Machine-learning estimates for materials that may not exist (not calculations).

| Formula | Symmetry | System | Method | Diffusion energy barrier [eV] |
|---|---|---|---|---|
| trigonal SrCrReO6 | P312 | Re vacancy migration, ion charge: 1, path: the easiest | ML-HSE06 on a learned potential's paths | 2.6 |
| Al4Sb3P | P-43m | Al migration by the vacancy mechanism, charge: 3, path: the easiest | ML-r2SCAN+rVV10 on a learned potential's paths | 1.5 |
| Li2CdGeS4 | Pmn21 | Li migration by the vacancy mechanism, charge: 1, path: the easiest | ML-r2SCAN on a learned potential's paths | 0.7 |
| Zn4Te3Se | P-43m | Se migration by the interstitial mechanism, path: the easiest | ML-HSE06 on a learned potential's paths | 0.7 |
| monoclinic Y5C2As4 | C2/m | Y vacancy migration, path: the easiest | ML-r2SCAN on a learned potential's paths | 1.8 |
| cubic VMoMn4 | F-43m | Mo diffusing interstitially, path: the easiest | ML-r2SCAN on a learned potential's paths | 0.8 |
| rhombohedral ordered Mg0.5Cd0.5Te | R3m | Mg vacancy migration, ion charge: 2, path: the easiest | ML-HSE06 on a learned potential's paths | 0.9 |
| La5NaBi3 | P63/mcm | La migration by the vacancy mechanism, path: the easiest | ML-r2SCAN+rVV10 on a learned potential's paths | 0.9 |